crystal  symmetry  system  functional  remark  result
CaZn<sub>3</sub>O<sub>4</sub>  P2<sub>1</sub>/m  -  ML-r²SCAN+rVV10  -  ΔH<sub>f</sub> -2.01 eV per atom
a-Ga<sub>63</sub>As<sub>28</sub>Se<sub>9</sub>  -  -  ML-r²SCAN with HSE06's shift  a learned potential made the glass; this method failed a lab check  predicted E<sub>g</sub> (Tauc) 0.87 eV
SrAg<sub>2</sub>SiTe<sub>2</sub>S<sub>2</sub>  C2/c  -  ML-r²SCAN  -  effective mass of electrons 0.32 m0
Nb<sub>2</sub>Fe<sub>2</sub>Si<sub>6</sub>Ni<sub>4</sub>Ir<sub>3</sub>  P-4m2  -  ML-r²SCAN  -  ΔH<sub>f</sub> -0.58 eV per atom
Mg<sub>2</sub>CoO<sub>3</sub>  Cm  -  ML-r²SCAN+U  -  m<sub>h</sub>* 5.6 m0
Ca<sub>4</sub>SnSe<sub>4</sub>S  C2/m  point defect N<sub>S</sub>  ML-HSE  further charges may be stable  acceptor level (−/0) above E<sub>v</sub> 0.15 eV
amorphous Nb<sub>2</sub>O<sub>5</sub>-doped GeO<sub>2</sub> (13 mol% Nb<sub>2</sub>O<sub>5</sub>)  -  -  ML-r²SCAN+rVV10  a learned potential made the glass  ΔE<sub>f</sub> -2.00 eV per atom
ReFe<sub>23</sub>Si<sub>8</sub>  P4/mmm  -  ML-r²SCAN  -  bulk modulus 184 GPa
Na<sub>3</sub>SbTe<sub>4</sub>(110) surface  I-43m  -  ML-r²SCAN  -  ionization potential 4.45 eV
P4/mmm TiAlN2(001) [rock salt (100)] on P-3m1 SrMg2Sb2(0001)  -  -  ML-r²SCAN+rVV10 with HSE06 band edges  this method failed a lab check  Schottky barrier to the conduction band 0.09 eV
KCu<sub>2</sub>MoCl<sub>8</sub>  P-1  -  ML-r²SCAN+U+rVV10  -  m<sub>h</sub>* 6.2 m0
PdSb on ZnO(0001)  -  -  ML-r²SCAN with HSE06 band edges  this method failed a lab check  Schottky barrier to the conduction band -0.25 eV
CaGe2O5  Pbam  F on O's site, in the growth that favours it most  ML-r²SCAN with HSE06 band edges  further charges may be stable  midgap formation energy -0.16 eV
crystalline NbCu on amorphous Al2O3  -  -  ML-r²SCAN  a learned potential made the glass  unrelaxed work of adhesion 2.60 J/m²
a-SiO<sub>2</sub>-HfO<sub>2</sub>-Al<sub>2</sub>O<sub>3</sub> (40 mol% HfO<sub>2</sub> and 11.1 mol% Al<sub>2</sub>O<sub>3</sub>, balance SiO<sub>2</sub>)  -  -  ML-r²SCAN+rVV10  a learned potential made the glass  ΔE<sub>f</sub> -3.25 eV per atom
MgGa<sub>2</sub>SnO<sub>6</sub>  Pna2<sub>1</sub>  at a temperature of 300 K  ML-r²SCAN  -  κ<sub>lat</sub> without phonon-isotope scattering 3.22 W/m-K